Predictions of a model fitted to DFT for known or invented materials (not first-principles results).

We ran ML-r2SCAN+rVV10 on cubic ZrMo2(111) covered by cubic TiW(111) [bcc (111)] (remark: this method failed a lab check) and found that its W_sep is 6.21 J/m2.